Estimated by a model fitted to DFT

ML-estimated DFT-HSE06 gives the Mg<sub>Zn</sub>-Zr<sub>Zn</sub> associate in ZnO an E<sub>b</sub> for n-type limit, E<sub>F</sub> = E<sub>c</sub> (> 0 is attractive) of 0.02 eV.
surrogate DFT-HSE06 predicts that the V<sub>O</sub>-Mn<sub>i</sub> associate in polar orthorhombic HfO<sub>2</sub> (Pca2<sub>1</sub>, orthorhombic) has an E<sub>b</sub> for (V<sub>O</sub>-Mn<sub>i</sub>) (q = -5) formed from V<sub>O</sub> (q = -2) + Mn<sub>i</sub> (q = -3) (> 0 is attractive) of 0.71 eV.
ML-DFT-HSE06 predicts that Mg on Zn's site next to interstitial Ga in InGaZnO4 (P2/m) (an ordered alloy) has an E<sub>b</sub> for (Mg<sub>Zn</sub>-Ga<sub>i</sub>) (q = +3) formed from Mg<sub>Zn</sub> (q = 0) + Ga<sub>i</sub> (q = +3) (> 0 is attractive) of 0.3 eV.
ML-estimated DFT-HSE06 predicts that C on Ge's site next to Sr on Ge's site in rutile GeO2 (P42/mnm) has an E<sub>b</sub> for p-type limit, E<sub>F</sub> = E<sub>v</sub> (> 0 is attractive) of 1.47 eV.
estimated DFT-HSE06 predicts that the Ag<sub>Al</sub>-Ti<sub>Al</sub> associate in θ-Al<sub>2</sub>O<sub>3</sub> has an E<sub>b</sub> for (Ag<sub>Al</sub>-Ti<sub>Al</sub>) (q = -1) formed from Ag<sub>Al</sub> (q = -2) + Ti<sub>Al</sub> (q = +1) (> 0 is attractive) of 1.34 eV.
estimated DFT-HSE06 predicts that the C<sub>O</sub>-Te<sub>O</sub> associate in monoclinic ZrO<sub>2</sub> has an E<sub>b</sub> for (C<sub>O</sub>-Te<sub>O</sub>) (q = +4) formed from C<sub>O</sub> (q = +4) + Te<sub>O</sub> (q = 0) (> 0 is attractive) of 1.52 eV.
estimated DFT-HSE06 gives the In<sub>C</sub>-K<sub>i</sub> associate in 4H-SiC (P6<sub>3</sub>mc, hexagonal) an E<sub>b</sub> for neutral defects (> 0 is attractive) of 2.47 eV.
ML-DFT-HSE06 gives the Si<sub>Ga</sub>-Co<sub>i</sub> associate in monoclinic Ga<sub>2</sub>O<sub>3</sub> an E<sub>b</sub> for (Si<sub>Ga</sub>-Co<sub>i</sub>) (q = +3) formed from Si<sub>Ga</sub> (q = +1) + Co<sub>i</sub> (q = +2) (> 0 is attractive) of -0.84 eV.